Surrogate-model predictions for real and hypothetical materials.

We ran ML-r2SCAN on a learned potential's paths on migration of the calcium interstitial in Ca3 Cd9 Ge3 O4 Sn1 (C2/c) (ion charge: 2, path: the easiest) and found that its Em is 0.97 eV. We ran ML-DFT (r2SCAN) on an Ag1 Ba3 Pb3(110) slab (C2/m) and found that its surface energy γ is 0.50 J/m2.